| crystal | theory | remark | result |
|---|---|---|---|
| β-Al0.5In0.25Ga1.25O3/β-Al0.75In0.25GaO3 heterojunction, coherently strained to (001)-oriented β-Al1.25Ga0.75O3 | an ML model of a dielectric-dependent hybrid+SOC | this method failed a lab check | conduction band offset of β-Al0.75In0.25GaO3 with respect to β-Al0.5In0.25Ga1.25O3 0.28 eV |
| β-Al1.25In0.25Ga0.5O3/β-Al0.75In0.5Ga0.75O3 heterojunction, coherently strained to (−201)-oriented β-Ga2O3 | an ML model of a dielectric-dependent hybrid+SOC | this method failed a lab check | conduction band offset of β-Al0.75In0.5Ga0.75O3 with respect to β-Al1.25In0.25Ga0.5O3 -0.56 eV |